Properties predicted by machine learning for possibly hypothetical materials (not first-principles results).

## amorphous 41.8In₂O₃-38.3SiO₂-19.9WO₃ (mol%)
ML-r2SCAN+rVV10 results
remark: a learned potential made the glass
ΔEf: -2.20 eV per atom

## Ba₂ZrO₄ (I4/mmm), substitutional iodine on the oxygen site (I_O), growth conditions most conducive to defect formation
ML-r2SCAN with HSE06 band edges results
remark: further charges may be stable
energy of defect formation with the Fermi level at the gap centre: 1.11 eV

## CaScFeSiO6 (C2)
ML-r2SCAN meta-GGA results
remark: without LO-TO splitting
highest Γ-point phonon frequency: 945 1/cm

## VMoO2 (R-3m)
ML-r2SCAN meta-GGA results
incompressibility: 209 GPa

## hexagonal AlN(101̄0)/cubic PtP₂(100) heterointerface
ML-r2SCAN+rVV10 with HSE06 band edges results
Ev(film) - Ev(substrate): -2.28 eV

## Ba₄La₄Zn₃PtO₁₅ (P4mm)
ML-r2SCAN meta-GGA results
mh*: 1.82 m0

## Na₂NiCuAl₄Si₂ (I4/mmm)
ML-r2SCAN, quasi-harmonic to first order results
αV/3 at room temperature (r2SCAN): 18.4 10⁻⁶/K

## Sc₄Ta₃C₇ (P4/mbm)
ML-r2SCAN meta-GGA results
enthalpy of formation: -0.68 eV per atom

## D03 Fe₃Si(100)/cubic C(100) interface
ML-r2SCAN+rVV10 results
remark: this method failed a lab check
ideal work of separation (W_sep): 5.11 J/m²

## a-Ga₂₃S₆₁Se₁₆
ML-r2SCAN+D3 results
remark: a learned potential made the glass
formation energy E_f: -0.27 eV per atom

## C in Rh at 700 K
ML-r2SCAN meta-GGA results
free energy of solute segregation to grain boundaries: -0.74 eV

## OsRh₃In₄ (111) surface (Im3̄m)
ML-RPBE results
adsorption energy of CO calculated with the RPBE functional: -2.12 eV

## Hf₆CuC₄ (Cmcm)
ML-r2SCAN meta-GGA results
electron-phonon resistivity at 300 K: 39.7 μΩ·cm

## Sn₂MoO₆ (P321)
ML-r2SCAN+U results
mh*: 6.8 m0

## ZnCu₃P₁₅ (P1)
ML-r2SCAN meta-GGA results
incompressibility: 78 GPa

## Sr₇PtGa₁₆Te₁₆Se₁₆ (101̄) surface (P2)
ML-r2SCAN meta-GGA results
surface energy σ: 0.31 J/m²

## Zr6Be5Zn (Immm)
ML-r2SCAN meta-GGA results
estimated bandgap energy: 0.00 eV

## In₄SnSe₄ (I4̄)
ML-HSEsol results
remark: without LO-TO splitting
highest Γ-point phonon frequency: 213 1/cm

## CuGa₁₅Ag₈P₈ (100) surface (C2)
ML-r2SCAN+rVV10 results
surface energy σ: 0.86 J/m²

## KLi3Al4Pd12 (P1)
ML-HSE06 hybrid DFT results
estimated bandgap energy: 0.00 eV

## InCdO₂F (P4mm)
ML-HSE06 hybrid DFT results
high-frequency dielectric constant: 3.31

## bilayer of Cu₃Se₂O₆Cl₂
ML-r2SCAN+rVV10 results
remark: this method failed a lab check
work of adhesion (Wad): 0.270 J/m²

## ZrPdGa₅ (P4/mmm)
ML-HSE06 hybrid DFT results
estimated bandgap energy: 0.00 eV

## Ca₂Mg₂GeSi (P6̄m2)
ML-r2SCAN meta-GGA results
mh*: 0.249 m0

## Sr2Cu2ZrO5 (C2/m), (31-1) surface, from the bulk band edges
ML-HSE06 hybrid DFT results
VBM depth below vacuum: 4.74 eV

## Fm-3m Pt(111) on R3m BaTiO3(11-20)
ML-r2SCAN+rVV10 with HSE06 band edges results
remark: this method failed a lab check
electron barrier height: 0.77 eV

## KNa2BO3 (Pmmn), at 300 K
ML-r2SCAN meta-GGA results
lattice thermal conductivity κ_pure of isotopically pure material: 2.20 W/m-K

## Mg3Ga3SbGe2O14 (P321), (10-10) surface
ML-DFT (PBEsol) results
VBM depth below vacuum: 7.23 eV

## titanium diselenide (0001) surface (P3̄m1)
ML-RPBE results
ΔE_H (RPBE): 0.81 eV

## Ga₂AsP(001) with a VRh₃ overlayer
ML-r2SCAN meta-GGA results
specific interfacial energy: 0.30 J/m²

## C₁₁H₁₈N₄O₅SZn (P1̄)
ML-r2SCAN+rVV10 results
mh*: 8.2 m0

## GaP–In₀.₁₂₅Al₀.₆₈₇₅Ga₀.₁₈₇₅P heterointerface on a (001) GaAs substrate
ML-HSE06 with spin–orbit coupling results
remark: this method failed a lab check
Ec(second layer) - Ec(first layer): -0.14 eV